Within ML-r2SCAN with HSE06 band edges, a film of Sc5Si3 on Si(100), with interfacial H (remark: this method failed a lab check) is found to have an n-SBH of 0.15 eV.